ML estimates for real and hypothetical materials.

Ba3Te2O9 (space group P6_3/mmc, no. 194), point defect K_Ba; an ML model of the study of a defect (r²SCAN, against HSE06's band edges, with one trapped carrier's self-interaction removed) (remark: further charges may be stable); defect's formation energy in mid-gap, under the growth that favours it 0.4 eV
F-43m InSb(110) on Cmc21 Si2N2O(010), fit 2; ML-r²SCAN+rVV10 (remark: this method failed a lab check); work of separation 1.0 J/m²
Cd2SeS (space group P-4m2), Zn on Cd's site; ML-r²SCAN+rVV10 with HSE06 band edges (remark: further charges may be stable); transition level above valence band (0/-1) 2.4 eV
Y3Ge5/AlN(000-1); ML-r²SCAN with HSE06 band edges (remark: this method failed a lab check); electron barrier 2.5 eV
Li(110) on top of Ca3VN3(100); ML-r²SCAN+rVV10 (remark: this method failed a lab check); work of separation 1.0 J/m²
ScHf4C5 (space group I4/m, no. 87); ML-r2SCAN; shear modulus 168 GPa
ScMgGa2 (space group Cmcm); ML-r2SCAN; shear modulus 46 GPa
FeCo2Al on 3C-SiC(001); ML-r2SCAN; interface energy 2.7 J/m²
a-Mg0.69Ta0.25Y0.06O0.94N0.31; an ML model of a learned potential; density 5.0 g/cm³
bcc W, Al at infinite dilution; ML-r2SCAN; heat of solution from its element 0.0 eV
TlCrMoF6 (space group P-1); ML-r²SCAN+U; hole mass 11 m_e
ordered MgTe0.125Se0.875 (space group F-43m, no. 216); ML-r²SCAN+rVV10; predicted band gap 2.8 eV
YCu5 (space group P6/mmm, no. 191), (10-10) face; an ML model of the study of adsorption in HSE06+D4 (starting from r²SCAN+rVV10's structures); adsorption energy of S by HSE06+D4 -3.2 eV
AuBS2 (space group I-42d, no. 122), Au_i migration, ion charge: 1, path: the easiest; ML-r²SCAN on a learned potential's paths; migration barrier 0.1 eV
LiSb3F10 (space group P6_3, no. 173); ML-r2SCAN; static permittivity 10
Ca3AlO4F (space group I4/mcm, no. 140), (100) face, from the bulk band edges; ML-r2SCAN; ionization potential 3.8 eV
CsAcZnSe3 (space group Cmcm, no. 63); ML-r²SCAN+rVV10; hole mass 1.2 m_e
SrSnO3/BiSc0.75Al0.25O3, (001) orientation, at the in-plane lattice constant of BaZrO3; an ML model of a dielectric-dependent hybrid+SOC (remark: this method failed a lab check); hole barrier from the first layer into the second -1.1 eV
Ti2RhN (space group R-3m, no. 166); ML-r2SCAN; energy of formation -1.3 eV per atom
S in Cu at 500 K; ML-r2SCAN; free energy of segregation to grain boundaries -1.0 eV
Zn2(GeS3)Br2 (space group Pccn, no. 56), Zn vacancy hopping, ion charge: 2, path: the easiest; ML-HSE06 on a learned potential's paths; migration barrier 0.8 eV
BN (space group F-43m, no. 216), point defect H_i; ML-PBE0 (remark: further charges may be stable); transition level above valence band (+1/0) 4.0 eV
amorphous SiO2/HfO2 gate stack with 3.6×10¹⁴ cations/cm² in its PoO_x dipole layer; ML-r2SCAN (remark: a learned potential made the glass; this method failed a lab check; the HfO2 is largely crystalline); threshold shift -0.84 V
Hf3Zr on top of ZrO2, with 7 O/nm² at the interface; ML-r2SCAN (remark: a learned potential made the glass); unrelaxed work of separation 3.3 J/m²
BaClF (space group P4/nmm, no. 129); ML-r2SCAN; predicted band gap 6.1 eV
amorphous Al47Mg46Si7 oxide; ML-HSE06 (remark: a learned potential made the glass); predicted gap with tail states 4.8 eV
Ba2Sc2Te5 (space group Immm, no. 71), (101) face; ML-r2SCAN; ionization potential 4.7 eV
RuMgZnSi (space group F-43m, no. 216); ML-r²SCAN+rVV10; shear modulus 38 GPa
LaB6(111)/TiN(001) interface; ML-r²SCAN+rVV10 (remark: this method failed a lab check); work of separation 1.2 J/m²
Ga2In2GeO8 (space group C2/m, no. 12); ML-r2SCAN; mean electron mass 0.26 electron masses
Rb3La10Nb18Se36 (space group R3m, no. 160); ML-r2SCAN; resistivity at 300 K 265 μΩ cm
Cu8Zn (space group I4/mmm, no. 139), (100) face; ML-r2SCAN; work function 4.4 eV